Neural-network predictions for real and hypothetical materials.

ML-r²SCAN+rVV10 gives As2BaMg2(10-10) [P-3m1] (from the bulk band edges) an ionization energy of 3.0 eV.

ML-HSE gives Bi15Mn32CrO72 [P3] an estimated band gap of 1.9 eV.

ML-r²SCAN with hybrid band edges gives a film of Nd0.6Zr0.4O1.7 on InGaP2 (remark: a learned potential made the glass; this method failed a lab check; 4f levels left out) an electron barrier of 1.8 eV.

ML-r²SCAN+rVV10 predicts that amorphous Si38B37Y25 oxynitride with 50% N (remark: a learned potential made the glass) has a formation energy of -2.1 eV/atom.